# Output of a DFT surrogate for possibly hypothetical materials (not simulated directly)

Calculations on CaLaPd4In2 [P-6m2, #187] with ML-r²SCAN yield a compression modulus of 75 GPa.

With ML-r²SCAN, we obtain for SrZnGe [P-6m2, #187] a compression modulus of 51.1 GPa.

Calculations on calcium selenite (CaSeO3) [P21/c, #14] with ML-r²SCAN yield a compression modulus of 57 GPa.

Calculations on LaEr7Zn16Fe8 [R-3m, #166] with ML-r²SCAN yield a compression modulus of 88 GPa.

With ML-r²SCAN, we obtain for Cr3Fe4SiW4O24 [Fddd, #70] a compression modulus of 208 GPa.

With ML-r²SCAN, we obtain for Y6As5S [C2/m, #12] a compression modulus of 84 GPa.

With ML-r²SCAN, we obtain for BaCu4Sn2 [I4/mcm, #140] a compression modulus of 77 GPa.

Calculations on Hf5Rh6Au [Immm, #71] with ML-r²SCAN yield a compression modulus of 195 GPa.